# Estimates from a network trained on simulations for materials that may not exist (not first-principles results)

Compound & Space group & Theory & Hole mass [m_e] \\
\hline
Bi$_{4}$As$_{2}$S$_{3}$ & Pnma & ML-r²SCAN+rVV10 & 0.56 \\
LuHPo & P$\bar{6}$m2 & ML-DFT (r2SCAN) & 0.269 \\
TlIn$_{2}$F$_{7}$ & C2/m & ML-DFT (r2SCAN) & 4.7 \\
KHf$_{2}$BeIn$_{6}$Br$_{17}$ & P$\bar{1}$ & ML-r²SCAN+rVV10 & 2.30 \\
NdTm$_{3}$S$_{6}$ & P2$_{1}$/m & ML-r²SCAN+rVV10 & 0.73 \\
Rb$_{2}$GeBr$_{2}$F$_{4}$ & I4/mmm & ML-r²SCAN+rVV10 & 2.72 \\
LaYAg$_{6}$Te$_{6}$ & P1 & ML-r²SCAN+rVV10 & 0.51 \\
Ti$_{2}$BeZnO$_{6}$ & I4$_{1}$ & ML-r²SCAN+rVV10 & 2.40 \\
CsSm$_{2}$Ag$_{3}$Te$_{5}$ & Cmcm & ML-r²SCAN+rVV10 & 0.39 \\
LiMnScTi$_{3}$O$_{8}$ & R3m & ML-r²SCAN+U & 6.8 \\
DyMn2HgWO9 & I-4 & ML-r²SCAN+U & 3.5 \\
ordered In$_{0.25}$Ga$_{0.75}$P & P3m1 & ML-DFT (r2SCAN) & 0.56 \\
Si$_{7}$H$_{13}$N$_{3}$O$_{5}$ & P2$_{1}$ & ML-r²SCAN+rVV10 & 6.1 \\
(NH4)2BO3·H2O & Pnma & ML-r²SCAN+rVV10 & 13.5 \\
ordered Ge$_{0.4}$Si$_{0.6}$Se & P2$_{1}$ & ML-r²SCAN+rVV10 & 0.72 \\
ZnSnAsP & I2$_{1}$2$_{1}$2$_{1}$ & ML-DFT (r2SCAN) & 0.36 \\